- In0.1875Ga0.8125As0.625Sb0.375/AlAs0.5625Sb0.4375, (001) orientation, at the in-plane lattice constant of InP: ML-HSE06 + SOC (remark: this method failed a lab check) CBO (second layer relative to the first layer) 0.53 eV
- Er/β-Ga2O3 (100): ML-r2SCAN interface energy -6.94 J/m²
- Ba2RhSbO6 (space group Fm-3m): ML-r2SCAN resistivity ρ at 300 K 41.8 μΩ-cm
- stack of two PbSb2S4 monolayers: ML-r2SCAN+rVV10 (remark: this method failed a lab check) work of separation 0.290 J/m²
- C6H15NO4 (space group C2): ML-r2SCAN high-frequency dielectric constant 2.35
- B4As3Sb (space group Pmn21): ML-r2SCAN+rVV10 compression modulus 128 GPa
- HfZrCuPt6 (space group Fmmm): ML-r2SCAN ħω_p 4.20 eV
- Al0.0625Ga0.9375As0.4375Sb0.5625/In0.8125Ga0.1875As0.5P0.5, (001) orientation, at the in-plane lattice constant of InP: ML-HSE06 + SOC (remark: this method failed a lab check) CBO (second layer relative to the first layer) -0.44 eV
- Nb3Pt on amorphous HfSiO4: ML-r2SCAN (remark: a learned potential made the glass; this method failed a lab check) Φm,eff 4.15 eV
- amorphous Sr48Ti31Si16Ta5 oxide: ML-r2SCAN (remark: a learned potential made the glass) ΔEf -3.21 eV/atom
- AgYSe2 (space group P212121): ML-HSE06 high-frequency dielectric constant 7.12
- Na7Ag7Te8 (space group P-4m2): ML-r2SCAN+rVV10 compression modulus 36.3 GPa
- KBaGdMo3O12 (space group P21): ML-r2SCAN+U compression modulus 47.7 GPa
- amorphous Ta49Ti37La14 oxide: ML-r2SCAN (remark: a learned potential made the glass) zero-frequency dielectric constant 23.3
- (Al2O3)0.259(CaO)0.374(B2O3)0.18(SiO2)0.187 glass: ML-r2SCAN (remark: a learned potential made the glass) zero-frequency dielectric constant 7.6
- Zr0.52La0.48O0.704N0.704 glass: ML-r2SCAN+rVV10 (remark: a learned potential made the glass) density 5.83 g cm⁻³